These calculated values have been blurred a little, so none is exact

Within approximate DFT-HSE06, N on O's site next to Si on In's site in bixbyite In2O3 [Ia-3] (remark: the host may rearrange around N_O–Si_In(+2)) is found to have a pairing energy (> 0 is attractive) for N_O (q = +1) + Si_In (q = +1) → (N_O–Si_In) (q = +2) of 1.16 eV.
A Si atom occupying an Al lattice site adjacent to a C atom occupying an Al lattice site in alpha-alumina [R-3c] was studied in approximate DFT-HSE06, where its pairing energy (> 0 is attractive) for C_Al (q = 0) + Si_Al (q = +1) → (C_Al–Si_Al) (q = +1) equals 1.11 eV.
A C atom occupying a N lattice site adjacent to an Al atom occupying a Si lattice site in β-silicon nitride was studied in approximate DFT-HSE06, where its pairing energy (> 0 is attractive) for Al_Si (q = -1) + C_N (q = 0) → (Al_Si–C_N) (q = -1) equals -0.28 eV.
A Ga-site vacancy adjacent to a B atom occupying a Ga lattice site in GaN (gallium nitride) was studied in approximate DFT-HSE06 (remark: B_Ga–v_Ga can rearrange into a lower defect), where its pairing energy (> 0 is attractive) for B_Ga (q = 0) + V_Ga (q = -1) → (B_Ga–V_Ga) (q = -1) equals 0.29 eV.